ZnPdP2O7 (space group Imma) | ML-r²SCAN+rVV10 | transverse acoustic velocity 3.1 km/s
C12H8ZnB4O2 (space group P2_1/c, #14) | ML-r²SCAN+rVV10 | transverse acoustic velocity 2.6 km/s